# Machine-learning estimates for possibly hypothetical materials (not simulated directly)

Q: What does ML-r2SCAN meta-GGA give for the dilute limit of Rh doping in Pt?
A: The solution energy relative to the elemental solute is -0.2 eV.

Task: estimate the ML-r2SCAN meta-GGA result for the dilute limit of Sb doping in Mn [I-43m].
Answer: solution energy relative to the elemental solute -0.3 eV

Q: What does ML-r2SCAN meta-GGA give for a dilute Ni solute in Hf [P63/mmc]?
A: The solution energy relative to the elemental solute is 0.7 eV.

Q: What does ML-r2SCAN meta-GGA give for a dilute Cu solute in Au [Fm-3m]?
A: The solution energy relative to the elemental solute is 0.0 eV.

Q: What does ML-r2SCAN meta-GGA give for the dilute limit of Ir doping in Ag [P6₃/mmc]?
A: The solution energy relative to the elemental solute is 1.5 eV.

Task: estimate the ML-r2SCAN meta-GGA result for the dilute limit of Ba doping in Ta [Im-3m].
Answer: solution energy relative to the elemental solute 5.0 eV

Q: What does ML-r2SCAN meta-GGA give for a dilute Ni solute in Ti [P63/mmc]?
A: The solution energy relative to the elemental solute is 0.3 eV.